Learned estimates of DFT results for real and hypothetical materials (not first-principles results).

With ML-r2SCAN+rVV10, we obtain for As₂Ni₂Ta [Pnma] a ΔHf of -0.4 eV per atom.

With ML-r2SCAN+rVV10, we obtain for amorphous La81Al19 oxynitride with 50% N (remark: a learned potential made the glass) an energy of formation ΔEf of -2.4 eV per atom.

Calculations on CoHgO₅P [Pnma] with ML-r²SCAN yield an estimated energy gap of 0.9 eV.

With an ML model of the study of a defect (r2SCAN, against HSE06's band edges, with one trapped carrier's self-interaction removed), we obtain for bismuth on the scandium site in BiCaO₆Sc₂ [R3] (remark: further charges may be stable) a ΔHf of the defect at EF = E_VBM + Eg/2 in its most favorable growth limit of 0.6 eV.